# Neural-network predictions for possibly hypothetical materials

[ML-r²SCAN+rVV10] Cs2PuBr6 (Fm-3m): electron band mass = 8.6 m_0
[ML-r²SCAN+rVV10] C10H8I2Ti (C2/c): electron band mass = 9.9 m_0
[ML-r²SCAN+rVV10] C2H12Cl6N6Ge (C2/c): electron band mass = 1.58 m_0
[ML-HSE06 with spin-orbit coupling where it matters, over all directions] AlSiSe (R-3m): electron band mass = 0.56 m_0